Estimates for ideal, clean interfaces

compound & theory & remark & W$_{sep}$ [J/m2] \\
\hline
ScGe(010) [Cmcm] deposited on Be(10$\bar{1}$1) [P6$_{3}$/mmc] & estimated r2SCAN+rVV10 & - & 2.2 \\
R-3m AgScO2(01-12) on Pa-3 RuTe2(100) & estimated r2SCAN+rVV10 & - & 0.6 \\
RuAs$_{2}$(010) [Pnnm] deposited on Y$_{6}$WO$_{12}$(11$\bar{2}$0) [R$\bar{3}$] & estimated r2SCAN+rVV10 & - & 1.1 \\
P6/mmm MgB2(10-11) on P-3c1 Mg4Nb2O9(0001) & estimated r2SCAN+rVV10 & this method failed a lab check: work of separation & 1.1 \\
Cmcm YGe3(010) on Fm-3m NaCl(100) & estimated r2SCAN+rVV10 & this method failed a lab check: work of separation & 0.9 \\
In(101) [I4/mmm] deposited on TiSi$_{2}$(111) [Fddd] & estimated r2SCAN+rVV10 & - & 1.2 \\
IrO$_{2}$(101) [P4$_{2}$/mnm] deposited on LiRhO$_{2}$(0001) [R$\bar{3}$m] & estimated r2SCAN+rVV10 & this method failed a lab check: work of separation & 1.1 \\
CoPt(100) [P4/mmm] deposited on PbF$_{2}$(111) [Fm$\bar{3}$m] & estimated r2SCAN+rVV10 & this method failed a lab check: work of separation & 1 \\
SrTl(110) [Pm$\bar{3}$m] deposited on BAs(110) [F$\bar{4}$3m] & estimated r2SCAN+rVV10 & this method failed a lab check: work of separation & 1.4 \\
Ta(111) [Im$\bar{3}$m] deposited on BeF$_{2}$(10$\bar{1}$1) [P3$_{1}$21] & estimated r2SCAN+rVV10 & this method failed a lab check: work of separation & 1.2 \\
ScAlN$_{2}$(010) [Pmc2$_{1}$] [wurtzite (10-10)] deposited on BaPbO$_{3}$(001) [Imma] & estimated r2SCAN+rVV10 & - & 2.3 \\
NbSe$_{2}$(0001) [P6$_{3}$/mmc] deposited on NiAs(10$\bar{1}$1) [P6$_{3}$/mmc] & estimated r2SCAN+rVV10 & - & 1.2 \\
RuSb$_{2}$(010) [Pnnm] deposited on Lu$_{2}$SiO$_{5}$(10$\bar{1}$) [C2/c] & estimated r2SCAN+rVV10 & - & 0.6 \\
GdInO$_{3}$(10$\bar{1}$0) [P6$_{3}$cm] deposited on ZrCoBi(100) [F$\bar{4}$3m] & estimated r2SCAN+rVV10 & - & 2 \\
InP(111)B [F$\bar{4}$3m] deposited on KLaTe$_{2}$(0001) [R$\bar{3}$m] & estimated r2SCAN+rVV10 & - & 0.4 \\
CuAl(001) [C2/m] deposited on BN(0001) [P6$_{3}$/mmc] & estimated r2SCAN+rVV10 & this method failed a lab check: work of separation & 0.5 \\